Estimated by a model fitted to DFT

| Crystal | Functional | Ideal work of separation (W_sep) [J m-2] |
|---|---|---|
| potassium zinc fluoride (110) (Pm-3m)/zinc aluminate (110) (Fd-3m) | ML-r2SCAN+rVV10 | 2.22 |
| Pm-3m Ti3AlN(110) on I4/mmm VNi3(001) | ML-r2SCAN+rVV10 | 4.55 |
| beryllium telluride (110) (F-43m)/thallium bromide (110) (Pm-3m) | ML-r2SCAN+rVV10 | 0.51 |
| FeNi(001) (P4/mmm)/lanthanum bismuthide (100) (Fm-3m) | ML-r2SCAN+rVV10 | 1.71 |